Estimated by a model fitted to DFT

With estimated r2SCAN+rVV10, we obtain for face-centered cubic palladium(100) grown on orthorhombic calcium chloride (010) (remark: this method failed a lab check: work of separation) an ideal work of separation (W_sep) of 0.77 J/m^2.

With estimated r2SCAN+rVV10, we obtain for cubic ytterbium(111) grown on tetragonal tin(101) an ideal work of separation (W_sep) of 1.84 J/m^2.

Calculations on Fm-3m Cs2GeF6(110) on I41/amd HfSiO4(101) with estimated r2SCAN+rVV10 yield an ideal work of separation (W_sep) of 0.53 J/m^2.

With estimated r2SCAN+rVV10, we obtain for tetragonal lanthanum oxytelluride (103) grown on cubic manganese selenide (100) an ideal work of separation (W_sep) of 0.91 J/m^2.